# Values estimated by a neural network for known or invented materials (not simulated directly)

ML-DFT-r2SCAN run on Al host with Pd solute at T = 450 K finished: grain boundary segregation free energy = -0.4 eV
ML-DFT-r2SCAN run on N in an hcp Co matrix (T = 600 K) finished: grain boundary segregation free energy = -0.5 eV